* NaSb3Mo2O14 [R-3m]: ML-HSE06 hybrid DFT estimated band-gap energy 3.93 eV
* orthorhombic SrAsP [I2_12_12_1]: ML-HSE06 hybrid DFT estimated band-gap energy 0.87 eV